# Properties predicted by machine learning for possibly hypothetical materials (not calculations)

Crystal, Space group, Method, Theoretical maximum power conversion efficiency of a 0.5 μm thick solar cell from direct absorption [%]
Bi2GaNdSe6, P2_1/c, ML-r2SCAN+rVV10 shifted to the HSE06 gap, 20.3
C5H18N2O21S6V3, P1, ML-r2SCAN+U+rVV10 shifted to the HSE06 gap, 0.3
C18H19Sb, C2, ML-r2SCAN+rVV10 shifted to the HSE06 gap, 0.0
Cl7Cs2KPb2, I4/mmm, ML-r2SCAN+rVV10 shifted to the HSE06 gap, 7.0
HfMgSe3, Cmc2_1, ML-r2SCAN+rVV10 shifted to the HSE06 gap, 14.5
KO4Ti, C2/m, ML-r2SCAN+U shifted to the HSE06 gap, 0.2
B2EuO7Y2, R32, ML-r2SCAN shifted to the HSE06 gap, 5.7
Ag2CuF6Rh, P2_1/c, ML-r2SCAN shifted to the HSE06 gap, 24.5
K2Sc2HfPo6, C2/m, ML-r2SCAN shifted to the HSE06 gap with spin–orbit coupling, 11.8
HgMgS8Sc4, Cm, ML-r2SCAN shifted to the HSE06 gap with spin–orbit coupling, 13.4
MnSnO4, C2/m, ML-r2SCAN+U shifted to the HSE06 gap, 2.5
Na2O3Ti, P4/ncc, ML-r2SCAN shifted to the HSE06 gap, 0.1